Approximate values from a learned model for real and hypothetical materials (not simulated directly).

Q: What does ML-r²SCAN give for tetragonal BiZn₁₂ (space group I4/mmm)?
A: The predicted bandgap energy is 0.00 eV.